# Properties predicted by machine learning for materials that may not exist

We ran ML-r²SCAN on Ba2Mn5Ge4 in P-1 and found that its E_form is -0.38 eV per atom.